A fitted model's guesses for known or invented materials:

ML-HSE06 + SOC predicts that a GaAs$_{0.6875}$Sb$_{0.3125}$/Hg$_{0.25}$Mg$_{0.75}$S heterostructure, pseudomorphic on InP(001) (remark: this method failed a lab check) has a valence-band offset (GaAs$_{0.6875}$Sb$_{0.3125}$ minus Hg$_{0.25}$Mg$_{0.75}$S) of 1.9 eV.
an ML model of the study of adsorption in HSE06+D4 (starting from r2SCAN's structures) gives Co$_3$Fe$_2$As(0001) surface in P6$_3$/m a HSE06+D4 adsorption energy of nitrogen of -0.5 eV.
ML-r2SCAN predicts that V$_7$BiSr$_{12}$O$_{32}$ in P1 has a ΔE$_f$ of -3.0 eV per atom.
ML-r2SCAN gives Be$_2$SmAc$_3$O$_8$ in C2/m an ε$_∞$ (r2SCAN) of 4.2.
ML-r2SCAN predicts that BiTiYCa$_4$SrO$_{11}$ in P$\bar{4}$n2 has an estimated band gap of 2.8 eV.
ML-r2SCAN gives CoGa on top of SiGe(110) a specific interface energy γ$_i$ of 0.6 J/m2.
ML-r2SCAN gives Sc$_2$NCl$_3$(100) surface in Pbcn (from the bulk band edges) an IP of 7.5 eV.
ML-r2SCAN gives MnCo$_3$(221) surface in Pm$\bar{3}$m a surface energy per unit area of 2.4 J/m2.
ML-r2SCAN+rVV10 with HSE06 band edges predicts that Fm-3m SrF2(110) on P42/mnm SnO2(110) has a valence-band offset (SrF$_2$ minus SnO$_2$) of -2.0 eV.
ML-r2SCAN gives BiIrHf$_2$ in P6$_3$/mmc a resistivity ρ at 300 K of 50 μΩ·cm.
ML-r2SCAN+rVV10 predicts that MgSr$_2$Cl$_6$ in P$\bar{3}$ has a G-modulus of 17 GPa.
ML-r2SCAN+rVV10 gives melt-quenched amorphous Ti$_{24.2}$P$_{6.3}$Zn$_{2.7}$O$_{66.8}$ (remark: a learned potential made the glass) a volumetric mass density of 3.6 g/cm^3.
ML-r2SCAN with HSE06 band edges gives a Br-for-O substitution (Br$_{O}$) in GeO$_2$ (germanium dioxide) in P4$_2$/mnm (remark: further charges may be stable) a (+1/0) thermodynamic transition level above the valence band edge of 3.7 eV.
ML-r2SCAN gives melt-quenched amorphous Si–Ta–O–N (21.1 at.% Si, 12.9 at.% Ta, 48.8 at.% O and 17.2 at.% N) (remark: a learned potential made the glass) an E$_{form}$ of -2.3 eV per atom.
ML-HSE06 predicts that AgCa$_2$AsS$_4$ in Fmm2 has a high-frequency dielectric constant ε$_∞$ of 6.3.
ML-r2SCAN predicts that Zn$_5$Y$_2$Ge in Cmcm has an estimated band gap of 0.0 eV.
ML-HSE06 + SOC predicts that an Al$_{0.875}$Ga$_{0.125}$As$_{0.5625}$P$_{0.4375}$/Si$_{0.71875}$Ge$_{0.28125}$ heterostructure, pseudomorphic on Si(001) (remark: this method failed a lab check) has a valence-band offset (Al$_{0.875}$Ga$_{0.125}$As$_{0.5625}$P$_{0.4375}$ minus Si$_{0.71875}$Ge$_{0.28125}$) of -0.6 eV.
ML-r2SCAN+rVV10 gives WS$_2$(0001) (P6$_3$/mmc) covered by Xe(111) (Fm$\bar{3}$m) (remark: this method failed a lab check) a work of separation of 0.2 J/m2.
ML-r2SCAN+rVV10 predicts that the (010) surface of RbAuPuTe3 in Cmcm has a surface energy per unit area of 0.3 J/m2.
ML-r2SCAN+rVV10 predicts that monolayer SnO contacted by CuZn(110) has a work of separation without relaxation of 0.9 J/m2.
ML-r2SCAN+D3 gives amorphous As49Si51 (remark: a learned potential made the glass) an E$_{form}$ of -0.2 eV per atom.
ML-r2SCAN predicts that NiHPO$_4$(100) surface in Imma (from the bulk band edges) has an IP of 7.5 eV.
ML-HSE06 predicts that RaCo$_3$Te$_4$(100) surface in P$\bar{4}$3m (from the bulk band edges) has an IP of 5.1 eV.
ML-r2SCAN predicts that Be2CO4 in I-42d has an estimated band gap of 6.9 eV.